Estimated by a model fitted to DFT

* V(100) (Im-3m) deposited on TaS2(0001) (P63/mmc): estimated r²SCAN+rVV10 work of interfacial separation 3.15 J m-2
* ThTe(111) (Pm-3m) deposited on ZrB2(0001) (P6/mmm): estimated r²SCAN+rVV10 work of interfacial separation 4.02 J m-2
* AgScO2(01-12) (R-3m) deposited on AgInO2(01-12) (R-3m): estimated r²SCAN+rVV10 work of interfacial separation 1.9 J m-2
* Im-3m Mo(100) on F-43m CdTe(110): estimated r²SCAN+rVV10 (remark: this method failed a lab check: work of separation) work of interfacial separation 2.1 J m-2
* Sb2Te2Se(0001) (R-3m) deposited on SnS2(0001) (P-3m1): estimated r²SCAN+rVV10 work of interfacial separation 0.24 J m-2
* Pd7Se2(001) (P21/c) deposited on WO3(001) (P4/nmm): estimated r²SCAN+rVV10 (remark: this method failed a lab check: work of separation) work of interfacial separation 0.81 J m-2
* V3B2(100) (P4/mbm) deposited on HfSiO4(110) (I41/amd): estimated r²SCAN+rVV10 (remark: this method failed a lab check: work of separation) work of interfacial separation 1.79 J m-2
* La(100) (Fm-3m) deposited on Sr2Sn(001) (Pnma): estimated r²SCAN+rVV10 (remark: this method failed a lab check: work of separation) work of interfacial separation 1.08 J m-2
* Nb(110) (Im-3m) deposited on CaIn2P2(0001) (P63/mmc): estimated r²SCAN+rVV10 (remark: this method failed a lab check: work of separation) work of interfacial separation 2.42 J m-2
* LaNi2(111) (Fd-3m) deposited on MgAu(111) (Pm-3m): estimated r²SCAN+rVV10 work of interfacial separation 2.33 J m-2
* YH2(111) (Fm-3m) deposited on Er2O2Se(0001) (P-3m1): estimated r²SCAN+rVV10 (remark: this method failed a lab check: work of separation) work of interfacial separation 2.04 J m-2
* Ce(001) on top of trigonal boria-type B2O3(01−11): estimated r²SCAN+rVV10 (remark: this method failed a lab check: a work of adhesion's change between two substrates) work of separation (WoS) 0.89 J m-2
* Ag(111) on top of bismite-type Bi2O3(010): estimated r²SCAN+rVV10 (remark: this method failed a lab check: a work of adhesion's change between two substrates) work of separation (WoS) 0.6 J m-2
* Tb(0001) (P63/mmc) deposited on V3Sb(111) (Pm-3n): estimated r²SCAN+rVV10 work of interfacial separation 3.37 J m-2
* Pnma IrGe(001) on P-6m2 MoP(10-10): estimated r²SCAN+rVV10 work of interfacial separation 2.24 J m-2
* CoSi2(111) (Fm-3m) deposited on ZrO2(101) (P42/nmc): estimated r²SCAN+rVV10 (remark: this method failed a lab check: work of separation) work of interfacial separation 1.79 J m-2
* TlAgTe(101) (Pnma) deposited on HfO2(011) (Pbca): estimated r²SCAN+rVV10 work of interfacial separation 0.91 J m-2
* BaTiO3(100) (P4mm) deposited on Ba2SnO4(001) (I4/mmm): estimated r²SCAN+rVV10 work of interfacial separation 2.77 J m-2
* Nb3Ge(111) (Pm-3n) deposited on KLaS2(0001) (R-3m): estimated r²SCAN+rVV10 (remark: this method failed a lab check: work of separation) work of interfacial separation 0.43 J m-2
* Nb3Te(111) (Pm-3n) deposited on PbF2(111) (Fm-3m): estimated r²SCAN+rVV10 (remark: this method failed a lab check: work of separation) work of interfacial separation 2.07 J m-2
* Cu(100) (Fm-3m) deposited on BaSnO3(100) (Pm-3m): estimated r²SCAN+rVV10 (remark: this method failed a lab check: work of separation) work of interfacial separation 1.85 J m-2
* Pt(111) on top of rock salt-type ZrN(110): estimated r²SCAN+rVV10 (remark: this method has passed no lab check, and failed one on pairs that react) work of separation (WoS) 3.96 J m-2
* Fe(110) (Im-3m) deposited on TiAl3(001) (I4/mmm): estimated r²SCAN+rVV10 work of interfacial separation 4.43 J m-2
* Co(111) (Fm-3m) deposited on W2C(111) (Pbcn): estimated r²SCAN+rVV10 work of interfacial separation 4.06 J m-2